## trigonal SrZn<sub>2</sub>P<sub>2</sub>(0001) grown on cubic CdSe(110)
ML-r²SCAN+rVV10 with HSE06 band edges results
valence band offset E<sub>v</sub>(film) − E<sub>v</sub>(substrate): 0.78 eV

## β-In<sub>0.25</sub>Al<sub>0.75</sub>GaO<sub>3</sub>/β-Al<sub>0.5</sub>In<sub>0.25</sub>Ga<sub>1.25</sub>O<sub>3</sub> (substrate: β-Ga<sub>2</sub>O<sub>3</sub>(001))
an ML model of a dielectric-dependent hybrid with spin–orbit coupling results
remark: this method failed a lab check
valence band offset E<sub>v</sub>(first layer) − E<sub>v</sub>(second layer): -0.09 eV

## amorphous 40.2Al<sub>2</sub>O<sub>3</sub>-23.8B<sub>2</sub>O<sub>3</sub>-23SiO<sub>2</sub>-13.1ZnO (mol%)
ML-r²SCAN+rVV10 results
remark: a learned potential made the glass
mass density (ρ): 2.80 g cm⁻³

## Rb3AlSe3 in C2/m
ML-r²SCAN+rVV10 results
G: 7.6 GPa